Surrogate-model predictions for possibly hypothetical materials.

Calculations on Li4Sb3Te3Au3O7 in P-3m1 with ML-r2SCAN shifted to the HSE06 gap with spin–orbit coupling yield a direct absorption at 589 nm of 15.9 per μm.
With ML-DFT (r2SCAN), we obtain for V2Zn7Pb in P-4m2 a mean interband ε2 from 800 to 2500 nm of 31.2.